Values estimated by a neural network for materials that may not exist.

amorphous Zr49Si24Ga21Al6 oxide was studied in ML-r2SCAN+rVV10 (remark: a learned potential made the glass), where its E-modulus equals 111 GPa. Within ML-DFT-r2SCAN, the (001) surface of Th3SbAs3 [P4/nmm] is found to have a surface energy γ of 0.6 J m⁻². orthorhombic CsTl3CN2 [Cmcm, orthorhombic] was studied in ML-DFT-HSE06, where its predicted VBM–CBM gap equals 0.2 eV. Within ML-DFT-r2SCAN, cubic Ni-Al compound Ni3Al(110) [Pm-3m, cubic] is found to have a work function Φ of 4.4 eV. Within ML-DFT-r2SCAN, the (111) surface of AuInS2 [P42/m] is found to have a surface energy γ of 0.3 J m⁻². tetragonal Sc3Co2B2N3 [I4/mmm, tetragonal] was studied in ML-DFT-r2SCAN, where its predicted VBM–CBM gap equals 0.0 eV. Within ML-DFT-r2SCAN, amorphous B24Fe18H16Nb42 at 1.845 g/cm³ (remark: a learned potential made the glass) is found to have an ε(0) of 16. A (103) slab of tetragonal strontium nickel arsenide (SrNi2As2) [I4/mmm, tetragonal] was studied in ML-RPBE, where its RPBE ΔE_ads(*N) equals 0.9 eV. Within an ML model of a dielectric-dependent hybrid+SOC, the Ag0.5K0.5NbO3/LaScO3 heterojunction on a (001) PrScO3 substrate (remark: this method failed a lab check) is found to have a valence-band edge of the first layer above that of the second layer of 0.4 eV. Within ML-r2SCAN+rVV10, hexagonal BaHg6Pb2Se3O4 [P-6m2, hexagonal] is found to have an isotope-pure κ_ph at T = 300 K, averaged over directions (BTE, r2SCAN) of 0.6 W/mK. hexagonal sodium calcium gallium antimonide (NaCa11Ga2Sb13) [P63mc, hexagonal] was studied in ML-r2SCAN+rVV10, where its hole effective mass m_p* equals 0.5 m_0. a-Te-Se-Ge (40 at.% Se and 11 at.% Ge, balance Te) was studied in ML-r2SCAN+rVV10 (remark: a learned potential made the glass), where its E-modulus equals 17 GPa. Within ML-DFT-r2SCAN, monoclinic Na2MgSnSi4O12(101) [P2/c, monoclinic] is found to have an ionization potential (IP) of 6.3 eV. tetragonal FrCsRbNbTe4 [I-42m, tetragonal] was studied in ML-DFT-r2SCAN, where its compression modulus equals 12 GPa. tetragonal calcium silver fluoride (CaAgF4) [I41/a, tetragonal] was studied in ML-DFT-r2SCAN, where its hole effective mass m_p* equals 20 m_0. orthorhombic Zn-Sn-Pb compound Zn2Sn3Pb6 [Pnma, orthorhombic] was studied in ML-r2SCAN+rVV10, where its compression modulus equals 43 GPa. Na2ZrTi3Nb6W3O33 [P-1] was studied in ML-DFT-r2SCAN, where its predicted VBM–CBM gap equals 2.7 eV. Within an ML model of a learned potential, amorphous La41Sr36Si23 oxide is found to have a ρ of 4.9 g/cc. triclinic yttrium hafnium oxide (Y4Hf3O12) [P1, triclinic] was studied in ML-DFT-r2SCAN, where its shear elastic modulus equals 81 GPa. Within ML-DFT-r2SCAN, tetragonal hafnium antimonide (HfSb3) [I4/mmm, tetragonal] is found to have a formation enthalpy of -0.2 eV per atom. monoclinic Sr-Ga-Sn compound SrGaSn5(010) [Cm, monoclinic] was studied in ML-RPBE, where its RPBE ΔE_ads(*Cl) equals -1.3 eV. Within ML-r2SCAN+rVV10 with HSE06 band edges, Pd(001) on ZnTiO3(10−14) (ilmenite structure) is found to have a Φ_Bn of 1.9 eV. amorphous Hf0.9Ti0.1O2 on InAs was studied in ML-r2SCAN with hybrid band edges (remark: a learned potential made the glass; this method failed a lab check), where its electron barrier height equals 3.0 eV. Within ML-r2SCAN+rVV10, Bi2TeO6 (010) (Cmce) grown on Zn2SnO4 (001) (Imma) [spinel (100)] (remark: this method failed a lab check) is found to have an ideal work of separation of 1.6 J m⁻².